Neural-network predictions for materials that may not exist

Calculations on La4IrPTe2 in P2/m, monoclinic with ML-r2SCAN+rVV10 yield a predicted bandgap energy of 0.00 eV.

With ML-evGW0, we obtain for TlAg16Ga7B8O32 in I-4 a predicted bandgap energy of 1.97 eV.

With ML-r2SCAN+rVV10 with HSE06 band edges, we obtain for P63/mmc SrCuAs(10-10) on P21/c LaTaO4(100) a ΔEv (SrCuAs relative to LaTaO4) of 4.41 eV.

With ML-r2SCAN, we obtain for GeSe3O10 in Fd-3m, cubic an electronic contribution to the dielectric constant from r2SCAN of 3.22.

With ML-HSE06 + SOC, we obtain for In0.6875Al0.3125As0.75Sb0.25/In0.5625Ga0.4375As on In0.5625Ga0.4375Sb(110) (remark: this method failed a lab check) a ΔEv (In0.6875Al0.3125As0.75Sb0.25 relative to In0.5625Ga0.4375As) of -0.07 eV.

With ML-r2SCAN, we obtain for a (001)-oriented surface of Sr2Ca2P2O in I4/mmm, tetragonal an E_vac − E_VBM of 2.82 eV.

With ML-r2SCAN, we obtain for amorphous Tb54Al25Si21 oxide (remark: a learned potential made the glass) an energy of formation (E_form) of -3.27 eV atom⁻¹.

Calculations on a film of ZnSnP2(100) [I-42d] on SiS2(110) [Ibam], coincidence cell 2 with ML-r2SCAN+rVV10 with HSE06 band edges yield a ΔEv (ZnSnP2 relative to SiS2) of 1.58 eV.

With an ML model of the study of a defect (r2SCAN, against HSE06's band edges), we obtain for O(i) in LiB2O2N in R3c, rhombohedral (remark: further charges may be stable) a ΔEf of the defect at midgap under optimal growth conditions for its formation of 5.02 eV.

Calculations on CrFe3H12C8O15 in P212121, orthorhombic with ML-r2SCAN+U+rVV10 yield a ΔEf of -1.01 eV atom⁻¹.

With ML-r2SCAN, we obtain for KBaRhH6 in F-43m, cubic a modulus of elasticity in shear of 15.3 GPa.

Calculations on Ba4Zn3Si5 in P-6m2, hexagonal with ML-r2SCAN yield a bulk modulus of 50.7 GPa.

With ML-r2SCAN, we obtain for BaNi2As4 in Fddd, orthorhombic a bulk modulus of 76 GPa.

With ML-r2SCAN with hybrid band edges, we obtain for a-Ge0.6Ti0.4O2/GaN (remark: a learned potential made the glass; this method failed a lab check) a ΔEc (Ge0.6Ti0.4O2 relative to GaN) of 1.31 eV.

Calculations on Ca2Mg4Nb2Zn2Rh3 in P-6m2 with ML-r2SCAN yield an ωp of 3.13 eV.

With ML-r2SCAN+rVV10 with HSE06 band edges, we obtain for Te(P) in BaP3 in C2/m, monoclinic (remark: further charges may be stable) a (0/+) CTL above the VBM of 0.97 eV.

Calculations on TlGeF3 in Pm-3m, cubic with ML-r2SCAN yield a predicted bandgap energy of 2.61 eV.

With ML-r2SCAN+rVV10, we obtain for a RbHoO2(10-14) [R-3m]/InGaN2(010) [Pmc21] [wurtzite (10-10)] junction (remark: this method failed a lab check) a work of separation W_sep of 1.16 J/m^2.

With ML-HSE06, we obtain for glassy (Al2O3)0.373(Sc2O3)0.214(SiO2)0.413 (remark: a learned potential made the glass) a predicted electronic gap counting tail states of 5.51 eV.

Calculations on O vacancy in RbSm(CO3)2 in C2/c with ML-HSE06 (remark: further charges may be stable; 4f levels left out) yield a (−/0) CTL above the VBM of 5.66 eV.

With an ML model of the study of adsorption in HSE06 (starting from r2SCAN+rVV10's structures), we obtain for a (111)-oriented surface of Ni20Sb3B6 in Fm-3m, cubic an E_ads of CO (HSE06) of -1.82 eV.

Calculations on PbN2I2 in C2/m, monoclinic (at 300 K) with ML-r2SCAN+rVV10 yield an isotopically pure lattice thermal conductivity of 0.95 W m⁻¹ K⁻¹.

Calculations on AgGa(SeO4)2 in C2/m, monoclinic with ML-HSE06 yield a predicted bandgap energy of 3.20 eV.

With ML-r2SCAN, we obtain for a (101)-oriented surface of Mg3SbTe4 in I-42m, tetragonal a work function Φ of 4.64 eV.

Calculations on CuCd2InO4 in I-42m, tetragonal with ML-r2SCAN yield a modulus of elasticity in shear of 17.2 GPa.

With ML-HSE06, we obtain for amorphous Si23Ga23Se54 (remark: a learned potential made the glass) a predicted band gap excluding tail states of 2.49 eV.

Calculations on PdSn4 on Si(110) with ML-r2SCAN yield an interfacial energy per unit area (γ_int) of 0.64 J/m^2.

Calculations on Li2AlOHF5 in P2, monoclinic with ML-r2SCAN yield a bulk modulus of 58 GPa.

With ML-r2SCAN, we obtain for manganese in silver at 650 K a ΔG_seg (bulk → GB) of -0.01 eV.

With ML-r2SCAN, we obtain for a V3Bi/a-Al2O3 stack (remark: a learned potential made the glass) an unrelaxed W_sep of 0.40 J/m^2.

With ML-r2SCAN, we obtain for an amorphous SiO2/HfO2 gate stack with 50% Ca–50% La oxide dipole layer (remark: a learned potential made the glass; this method failed a lab check; the HfO2 is largely crystalline) a threshold voltage shift of -0.789 V.

Calculations on neutral V(Fr) in FrCrMo2O8 in P-3m1, trigonal (Fr-rich) with ML-r2SCAN yield a defect formation enthalpy ΔHf of 5.34 eV.